Estimates for ideal, clean interfaces

hexagonal HfB2 (0001)/rhombohedral La4Ti3O12 (01-12) by ML-predicted r²SCAN+rVV10 (remark: this method failed a lab check: work of separation) => work per unit area to separate the interface into two free surfaces 1.8 J m-2
orthorhombic Pt3Ge2 (100)/B2 YAg (100) by ML-predicted r²SCAN+rVV10 => work per unit area to separate the interface into two free surfaces 5 J m-2
rutile IrO2 (101)/bcc Mo (110) by ML-predicted r²SCAN+rVV10 => work per unit area to separate the interface into two free surfaces 5 J m-2
B2 YAg (111)/fcc Pd (100) by ML-predicted r²SCAN+rVV10 => work per unit area to separate the interface into two free surfaces 3.9 J m-2